At the ML-r2SCAN meta-GGA level, SrCdOS [P63mc] shows a mh of 1.4 m0.